Surrogate-model predictions

When Cmc21 Ge2ON2(100) on P63/mmc K3P(0001) is calculated with ML-r²SCAN+rVV10, the ideal work of separation (W_sep) is 2.02 J/m².